* PbPdB2O6 (R-3, No. 148): ML-r2SCAN shifted to the HSE06 gap onset of direct absorption at 10 per μm 2.75 eV
* Sb2SCl2 (Cmcm, No. 63): ML-r2SCAN+rVV10 shifted to the HSE06 gap onset of direct absorption at 10 per μm 2.05 eV
* K3N4H15 (I-43d, No. 220): ML-r2SCAN shifted to the HSE06 gap onset of direct absorption at 10 per μm 6.35 eV
* Cs3As (P63/mmc): ML-r2SCAN+rVV10 shifted to the HSE06 gap onset of direct absorption at 10 per μm 1.46 eV
* CrCa2F6 (P2_1/c, No. 14): ML-r2SCAN+U shifted to the HSE06 gap onset of direct absorption at 10 per μm 8.98 eV
* Mg30CdMnO32 (P4/mmm): ML-r2SCAN+U shifted to the HSE06 gap onset of direct absorption at 10 per μm 6.62 eV
* C7H5F2O2Zr (P2_1/m, No. 11): ML-r2SCAN+rVV10 shifted to the HSE06 gap onset of direct absorption at 10 per μm 4.07 eV
* RbSbNb2O8 (P-3, No. 147): ML-r2SCAN shifted to the HSE06 gap onset of direct absorption at 10 per μm 5.82 eV
* B7H10N6O8S (P21/c): ML-r2SCAN+rVV10 shifted to the HSE06 gap onset of direct absorption at 10 per μm 6.76 eV
* TbP5 (P2_1/m, No. 11): ML-r2SCAN shifted to the HSE06 gap onset of direct absorption at 10 per μm 2.17 eV
* SnMn2Ge4O12 (P4/nbm, No. 125): ML-r2SCAN+U shifted to the HSE06 gap onset of direct absorption at 10 per μm 5.45 eV
* CsNaSeO4 (Cmcm, No. 63): ML-r2SCAN shifted to the HSE06 gap onset of direct absorption at 10 per μm 7.13 eV
* C7H13BCl3NHf (P21): ML-r2SCAN+rVV10 shifted to the HSE06 gap onset of direct absorption at 10 per μm 4.73 eV
* Ni11V2O16 (Cm): ML-r2SCAN+U+rVV10 shifted to the HSE06 gap onset of direct absorption at 10 per μm 3.11 eV
* CsLiTbF5 (C2/c): ML-r2SCAN shifted to the HSE06 gap onset of direct absorption at 10 per μm 9.84 eV
* TlZnSiSnAs4 (I2_12_12_1, No. 24): ML-r2SCAN shifted to the HSE06 gap onset of direct absorption at 10 per μm 1.26 eV